Properties predicted by machine learning for known or invented materials (not first-principles results)

When Sr3SiGe3Ir2 (C2/m) is calculated with ML-DFT (r2SCAN), the interband ε2 (5 eV) is 6.50. When LuInTeSe$_{4}$ (Cc) is calculated with ML-r²SCAN+rVV10, the elastic constant (C33) is 62 GPa. We ran ML-DFT (r2SCAN) on Ba2MgZn2Al (Ibam) and found that its reflectance (633 nm) is 58.6 %. We ran ML-r²SCAN shifted to the HSE06 gap on Fr4Zn2HgRhF13 (P1) and found that its onset of direct absorption at 1 per μm is 3.74 eV. We ran ML-hybrid DFT (HSE06) on the (110) surface of AgGaSSe (I212121) (from the bulk band edges) and found that its electron affinity is 4.42 eV. When BaSc2S3 (P-3m1) is calculated with ML-r²SCAN+rVV10, the absorption of a small sphere in water (700 to 1350 nm) is 16.7 μm²/μm³. When Na$_{9}$Tl$_{2}$AsPb$_{3}$Cl$_{23}$ (P2$_{1}$) is calculated with ML-r²SCAN+rVV10, the elastic constant (C44) is 9.6 GPa. When CaMgIn6 (P4/mmm) is calculated with ML-DFT (r2SCAN), the reflectance (550 nm) is 84.3 %. When GdFe2CuAgO6 (Cc) is calculated with ML-r²SCAN+U, the distance to the next valence band of its spin is 0.020 eV. We ran ML-DFT (r2SCAN) on LaZn$_{21}$PtAu$_{15}$ (P4/m) and found that its unscreened plasma energy of free electrons is 5.12 eV. When Mn$_{3}$Rh (I4/mmm) is calculated with ML-DFT (r2SCAN), the highest plasma frequency is 3.63 eV. When LiPb2PtO6 (P21/c) is calculated with ML-DFT (r2SCAN), the net magnetic moment is 0.001 μB per atom.